Estimates for ideal, clean interfaces

formula  functional  remark  result
rutile IrO2 (101) deposited on cubic HfW2 (111)  ML-r2SCAN+rVV10  -  work of separation per unit area 6.15 J m⁻²
I-42m Cu2CdGeTe4(001) on Fm-3m NaI(100)  ML-r2SCAN+rVV10  -  work of separation per unit area 0.31 J m⁻²
tetragonal Ta4N5 (001) deposited on cubic CaTe (100)  ML-r2SCAN+rVV10  this method failed a lab check: work of separation  work of separation per unit area 0.86 J m⁻²
hexagonal NbSi2 (0001) deposited on hexagonal TiB2 (0001)  ML-r2SCAN+rVV10  -  work of separation per unit area 5.28 J m⁻²
Fm-3m Yb(111) on Pnma Ni3B(001)  ML-r2SCAN+rVV10  -  work of separation per unit area 3.16 J m⁻²
cubic Nb3Al2C (110) deposited on cubic PtAl (110)  ML-r2SCAN+rVV10  -  work of separation per unit area 4.21 J m⁻²
Pb(111) on HfO2(111) (baddeleyite structure)  ML-r2SCAN+rVV10  this method failed a lab check: a work of adhesion's change between two substrates  interface separation energy 0.46 J m⁻²
cubic ScSb (100) deposited on cubic MgSe2 (100)  ML-r2SCAN+rVV10  this method failed a lab check: work of separation  work of separation per unit area 0.48 J m⁻²
R-3m TlSbTe2(10-14) on P63/mmc GaSe(0001)  ML-r2SCAN+rVV10  -  work of separation per unit area 0.27 J m⁻²
cubic CdTe (100) deposited on orthorhombic PtO2 (110)  ML-r2SCAN+rVV10  -  work of separation per unit area 1.7 J m⁻²
Mg (0001) on top of N-terminated Ta2N (−12−11) (ε-Fe2N structure)  ML-r2SCAN+rVV10  this method has passed no lab check, and failed one on pairs that react  interface separation energy 2.45 J m⁻²
Cr (110) on top of BeO (10−10) (wurtzite structure)  ML-r2SCAN+rVV10  this method failed a lab check: a work of adhesion's change between two substrates  interface separation energy 1.4 J m⁻²
cubic PdCu3 (100) deposited on cubic NiAl (110)  ML-r2SCAN+rVV10  -  work of separation per unit area 3.38 J m⁻²
cubic ScPt3 (111) deposited on fcc Cu (100)  ML-r2SCAN+rVV10  -  work of separation per unit area 3.52 J m⁻²
hexagonal SrAg5 (10-10) deposited on orthorhombic Cr3C2 (001)  ML-r2SCAN+rVV10  -  work of separation per unit area 2.35 J m⁻²
η′-Cu6Sn5 (110) deposited on tetragonal CoPt (100)  ML-r2SCAN+rVV10  -  work of separation per unit area 3.32 J m⁻²
orthorhombic SrSi6N8 (100) deposited on M-LiTa3O8 (010)  ML-r2SCAN+rVV10  -  work of separation per unit area 2.5 J m⁻²
hexagonal Ru (10-10) deposited on monoclinic NbAs2 (001)  ML-r2SCAN+rVV10  -  work of separation per unit area 4.34 J m⁻²
hexagonal Ta2AlC (0001) deposited on orthorhombic LaGaO3 (100)  ML-r2SCAN+rVV10  this method failed a lab check: work of separation  work of separation per unit area 2.97 J m⁻²
L21 Co2MnAl (111) deposited on cubic Mo3Si (100)  ML-r2SCAN+rVV10  -  work of separation per unit area 4.86 J m⁻²
trigonal Ti3O (0001) deposited on SiO2 (101) (P4_12_12)  ML-r2SCAN+rVV10  this method failed a lab check: work of separation  work of separation per unit area 3.43 J m⁻²
orthorhombic V2B3 (010) deposited on tetragonal SnO2 (110)  ML-r2SCAN+rVV10  this method failed a lab check: work of separation  work of separation per unit area 3.13 J m⁻²
Bi (0001) on top of CdF2 (110) (fluorite structure)  ML-r2SCAN+rVV10  this method failed a lab check: a work of adhesion's change between two substrates  interface separation energy 0.48 J m⁻²
cubic YPd3 (100) deposited on cubic ScAl3 (111)  ML-r2SCAN+rVV10  -  work of separation per unit area 3.77 J m⁻²